Crystal & Functional & Remark & Density [g/cm^3] \\
\hline
a-(WO$_3$)$_{0.575}$(SiO$_2$)$_{0.254}$(Al$_2$O$_3$)$_{0.105}$(ZnO)$_{0.066}$ & ML-r2SCAN+rVV10 & a learned potential made the glass & 4.46 \\
amorphous Lu59Mg28Ba13 oxide & ML-r2SCAN+rVV10 & a learned potential made the glass & 7.33 \\
a-(In$_2$O$_3$)$_{0.323}$(Al$_2$O$_3$)$_{0.252}$(TiO$_2$)$_{0.425}$ & ML-r2SCAN+rVV10 & a learned potential made the glass & 5.02 \\
a-(ZrO$_2$)$_{0.693}$(Al$_2$O$_3$)$_{0.242}$(P$_2$O$_5$)$_{0.065}$ & ML-r2SCAN+rVV10 & a learned potential made the glass & 4.41 \\